Estimated by a model fitted to DFT

When Pm-3m AuZn(110) on I4/mmm MoSi2(101) is calculated with ML-r2SCAN+rVV10, the W_sep is 2.58 J/m². When Pd (110) (Fm-3m) on top of TiB2 (0001) (P6/mmm) is calculated with ML-r2SCAN+rVV10, the W_sep is 5.8 J/m². When a Pb (111)/LiCl (001) stack is calculated with ML-r2SCAN+rVV10 (remark: this method failed a lab check: a work of adhesion's change between two substrates), the W_sep is 0.27 J/m². When PtAl (110) (P213) on top of TeO2 (110) (P41212) is calculated with ML-r2SCAN+rVV10 (remark: this method failed a lab check: work of separation), the W_sep is 1.48 J/m². When Fm-3m Co2MnSi(111) on R-3c AlF3(10-14) is calculated with ML-r2SCAN+rVV10 (remark: this method failed a lab check: work of separation), the W_sep is 0.81 J/m². We ran ML-r2SCAN+rVV10 on Zn (0001) (P63/mmc) on top of CoF2 (100) (P42/mnm) (remark: this method failed a lab check: work of separation) and found that its W_sep is 0.46 J/m². We ran ML-r2SCAN+rVV10 on W (100) (Im-3m) on top of LiZnN (100) (F-43m) (remark: this method failed a lab check: work of separation) and found that its W_sep is 3.03 J/m². We ran ML-r2SCAN+rVV10 on Cmcm ZrSi2(021) on R-3c Fe2O3(0001) (remark: this method failed a lab check: work of separation) and found that its W_sep is 1.77 J/m². We ran ML-r2SCAN+rVV10 on MoP2 (111) (Cmc21) on top of Sn (101) (I41/amd) and found that its W_sep is 1.54 J/m². When AgScSe2 (10-10) (P-3m1) on top of CdBr2 (0001) (P63mc) [4H polytype] is calculated with ML-r2SCAN+rVV10, the W_sep is 0.2 J/m². We ran ML-r2SCAN+rVV10 on Cmcm NbB(001) on P-6m2 WC(10-10) and found that its W_sep is 4.21 J/m². When InP (110) (F-43m) on top of HfSe3 (10-1) (P21/m) is calculated with ML-r2SCAN+rVV10, the W_sep is 0.53 J/m². When ZrO2 (100) (P42/nmc) on top of GaF3 (11-20) (R-3c) is calculated with ML-r2SCAN+rVV10, the W_sep is 0.85 J/m². We ran ML-r2SCAN+rVV10 on Ti5Si3 (10-10) (P63/mcm) on top of Cs2TeBr6 (100) (Fm-3m) (remark: this method failed a lab check: work of separation) and found that its W_sep is 0.72 J/m². We ran ML-r2SCAN+rVV10 on TiTc (110) (Pm-3m) on top of Ru (0001) (P63/mmc) and found that its W_sep is 5.47 J/m². When Ir2Si (010) (Pnma) on top of Y2BiO2 (001) (I4/mmm) is calculated with ML-r2SCAN+rVV10, the W_sep is 3.33 J/m². We ran ML-r2SCAN+rVV10 on Au (110) (Fm-3m) on top of Cs (110) (Im-3m) and found that its W_sep is 1.21 J/m². When Ce(111) on B-ended MoB2(0001) (rhombohedral MoB2 structure) is calculated with ML-r2SCAN+rVV10 (remark: this method has passed no lab check, and failed one on pairs that react), the W_sep is 4.16 J/m². We ran ML-r2SCAN+rVV10 on Mo (111) (Im-3m) on top of HfSi (001) (Pnma) and found that its W_sep is 3.58 J/m². We ran ML-r2SCAN+rVV10 on PdSi (011) (Pnma) on top of CrB4 (100) (Pnnm) and found that its W_sep is 3.91 J/m². We ran ML-r2SCAN+rVV10 on KNdTe2 (10-14) (R-3m) on top of SnTe (110) (Fm-3m) and found that its W_sep is 0.48 J/m². We ran ML-r2SCAN+rVV10 on V2B3 (010) (Cmcm) on top of Au (100) (Fm-3m) and found that its W_sep is 4.43 J/m². We ran ML-r2SCAN+rVV10 on BaSnO3 (100) (Pm-3m) on top of LiZnP (110) (F-43m) and found that its W_sep is 1.39 J/m². When Fm-3m KH(110) on I4/mcm BaTe2(112) is calculated with ML-r2SCAN+rVV10, the W_sep is 0.75 J/m². When PbTe (111) (Fm-3m) on top of Pr2O2Te (101) (I4/mmm) is calculated with ML-r2SCAN+rVV10, the W_sep is 0.58 J/m². When NbGa3 (101) (I4/mmm) on top of Ca2Sn (100) (Pnma) is calculated with ML-r2SCAN+rVV10 (remark: this method failed a lab check: work of separation), the W_sep is 1.6 J/m². When Fm-3m Ag(111) on Pm-3m HoTl(111) is calculated with ML-r2SCAN+rVV10, the W_sep is 1.81 J/m². When I4/mmm TiGa3(001) on P4/nmm ZrSiSe(001) is calculated with ML-r2SCAN+rVV10, the W_sep is 1.4 J/m². When Pd3S (001) (Cmcm) on top of Sn (110) (I41/amd) is calculated with ML-r2SCAN+rVV10, the W_sep is 2.64 J/m². When Zn2SnO4 (010) (Imma) [spinel (110)] on top of FeSe2 (010) (Pnnm) is calculated with ML-r2SCAN+rVV10, the W_sep is 1.13 J/m². We ran ML-r2SCAN+rVV10 on Al (110) (Fm-3m) on top of Au (110) (Fm-3m) and found that its W_sep is 3.18 J/m². When Pt3Sn(111) on W-ended WC(0001) (tungsten carbide structure) is calculated with ML-r2SCAN+rVV10 (remark: this method has passed no lab check, and failed one on pairs that react), the W_sep is 4.8 J/m².